Machine-learning estimates, not calculations

| formula | system | theory | remark | (-2/-1) thermodynamic transition level above the valence band edge [eV] |
|---|---|---|---|---|
| 4H-SiC | pair made of Cr incorporated on the Si sublattice and Ga incorporated on the Si sublattice | ML-HSE06 | shallow levels aren't counted | 2.84 |